interface between HfCo and In2AsP (110) by ML-r²SCAN → interfacial energy 0.3 J/m2
a-SiO2/(Al,Li)Ox/a-HfO2 (Al:Li = 50:50 in the interlayer) by ML-r²SCAN (remark: a learned potential made the glass; this method failed a lab check; the HfO2 is largely crystalline) → Vth shift -0.51 V
braggite (PdPt3S4), S_i diffusion, path: the easiest by ML-r2SCAN+rVV10 on a learned potential's paths → migration barrier 0.8 eV
SrMg4Zn8Hg3F32 (P2/m) by ML-r²SCAN → B0 95 GPa